Task: estimate the ML-r²SCAN result for NaZrCu₂P₂S₂ in Pnma, no. 62.
Answer: predicted band gap E_g 0.00 eV

Task: estimate the ML-HSE06+SOC result for InAs₁₋ₓPₓ (x = 0.0625)/GaSb grown on GaSb(001) (remark: this method failed a lab check).
Answer: conduction-band offset (second layer minus the first layer) 0.85 eV